Estimated by a model fitted to DFT

a rhombohedral YI3(0001)/monoclinic In2Ge2O7(010) stack was studied in ML-estimated r²SCAN+rVV10, where its separation work equals 0.33 J m-2. Within ML-estimated r²SCAN+rVV10, a tetragonal Nb5Se4(110)/tetragonal PdHg(110) stack is found to have a separation work of 1.17 J m-2. Ca(001) on TaN(10−10) (tungsten carbide structure) was studied in ML-estimated r²SCAN+rVV10 (remark: this method has passed no lab check, and failed one on pairs that react), where its ideal work of separation (W_sep) equals 2.1 J m-2. CuPd(110) on MoB(112) (α-MoB structure) was studied in ML-estimated r²SCAN+rVV10 (remark: this method has passed no lab check, and failed one on pairs that react), where its ideal work of separation (W_sep) equals 3.87 J m-2. an orthorhombic AlInN2(100) [wurtzite (11-20)]/cubic K2SiF6(110) stack was studied in ML-estimated r²SCAN+rVV10, where its separation work equals 0.5 J m-2. Within ML-estimated r²SCAN+rVV10, P63/mmc Ti3Al(0001) on Pm-3m Pd3Sn(111) is found to have a separation work of 4.33 J m-2. Within ML-estimated r²SCAN+rVV10, Imma BaAg2(011) on R-3m NaScO2(0001) (remark: this method failed a lab check: work of separation) is found to have a separation work of 1.01 J m-2. a cubic HfN(100)/cubic MgPd(100) stack was studied in ML-estimated r²SCAN+rVV10, where its separation work equals 3.33 J m-2. Within ML-estimated r²SCAN+rVV10, a perovskite Ti3AlC(100)/cubic Ir3Ge7(110) stack is found to have a separation work of 2.91 J m-2. Within ML-estimated r²SCAN+rVV10, I41/amd Sn(110) on R-3m CaGa2As2(10-14) (remark: this method failed a lab check: work of separation) is found to have a separation work of 0.8 J m-2. R-3m Y2C(0001) on Pnnm FeP2(010) was studied in ML-estimated r²SCAN+rVV10 (remark: this method failed a lab check: work of separation), where its separation work equals 2.88 J m-2. Os(0001) deposited on ε-TaN-structured TaN(11−20) was studied in ML-estimated r²SCAN+rVV10 (remark: this method has passed no lab check, and failed one on pairs that react), where its ideal work of separation (W_sep) equals 2.83 J m-2. Within ML-estimated r²SCAN+rVV10, Ccce AuSn4(001) on P-6m2 MoP(10-10) is found to have a separation work of 1.29 J m-2. a bcc Mo(111)/trigonal CaMg2As2(10-11) stack was studied in ML-estimated r²SCAN+rVV10 (remark: this method failed a lab check: work of separation), where its separation work equals 1.95 J m-2. a 4H SiC(10-10)/tetragonal Ca4As2O(001) stack was studied in ML-estimated r²SCAN+rVV10, where its separation work equals 1.26 J m-2. Within ML-estimated r²SCAN+rVV10, a C40 NbGe2(0001)/tetragonal Pd4S(100) stack is found to have a separation work of 3.68 J m-2. Within ML-estimated r²SCAN+rVV10, a L10 MnPt(101)/antifluorite Rh2P(100) stack is found to have a separation work of 4.07 J m-2. Within ML-estimated r²SCAN+rVV10, a tetragonal K2PtCl4(001)/cubic Rb2SnCl6(100) stack is found to have a separation work of 0.55 J m-2. Within ML-estimated r²SCAN+rVV10, Cmce BaSiN2(010) on Fm-3m K2Se(110) is found to have a separation work of 0.43 J m-2. Within ML-estimated r²SCAN+rVV10, R-3m Bi3Se4(0001) on P21/c Ag2SiS3(10-1) (remark: this method failed a lab check: work of separation) is found to have a separation work of 0.24 J m-2. Within ML-estimated r²SCAN+rVV10, a cubic YB12(111)/orthorhombic Ge2ON2(010) stack (remark: this method failed a lab check: work of separation) is found to have a separation work of 3.02 J m-2. a 1T-PtTe2(0001)/wurtzite CuI(10-10) stack was studied in ML-estimated r²SCAN+rVV10 (remark: this method failed a lab check: work of separation), where its separation work equals 0.46 J m-2. Within ML-estimated r²SCAN+rVV10, Fm-3m TaC(100) on I4/mmm Ca4As2O(001) (remark: this method failed a lab check: work of separation) is found to have a separation work of 0.85 J m-2. Within ML-estimated r²SCAN+rVV10, a tetragonal WSi2(110)/monoclinic Ba2Bi2O5(10-1) stack (remark: this method failed a lab check: work of separation) is found to have a separation work of 1.35 J m-2. Within ML-estimated r²SCAN+rVV10, a cubic Co2MnGa(110)/tetragonal MoO2(100) stack is found to have a separation work of 1.92 J m-2. Within ML-estimated r²SCAN+rVV10, a tetragonal TaO2(110)/monoclinic Bi2O3(010) stack (remark: this method failed a lab check: work of separation) is found to have a separation work of 1.49 J m-2. a rhombohedral Sr2NBr(10-14)/trigonal CaMg2As2(10-11) stack was studied in ML-estimated r²SCAN+rVV10, where its separation work equals 0.93 J m-2. a cubic YB6(111)/monoclinic MoO2(100) stack was studied in ML-estimated r²SCAN+rVV10, where its separation work equals 2.19 J m-2. an orthorhombic Nb2B3(010)/tetragonal MnF2(100) stack was studied in ML-estimated r²SCAN+rVV10 (remark: this method failed a lab check: work of separation), where its separation work equals 1.82 J m-2. Within ML-estimated r²SCAN+rVV10, a tetragonal ZrO2(100)/trigonal BaSb2O6(10-12) stack is found to have a separation work of 1.98 J m-2. Fm-3m ErSb(100) on P6/mmm NdGa2(10-11) was studied in ML-estimated r²SCAN+rVV10, where its separation work equals 1.43 J m-2. Within ML-estimated r²SCAN+rVV10, a Td-TaIrTe4(001)/tetragonal InGaSb2(100) [zincblende (110)] stack (remark: this method failed a lab check: work of separation) is found to have a separation work of 0.28 J m-2.